# Estimates from a network trained on simulations (not simulated directly)

Calculations on Mg₅Co₄Pt in P4/mmm with ML-r2SCAN yield a magnetization M of 0.001 Bohr magnetons per atom.
Calculations on Hf(SeO₃)₂ (hafnium selenite) in P1 with ML-r²SCAN + spin-orbit coupling yield a valence-band spin-splitting energy of 1.34 meV.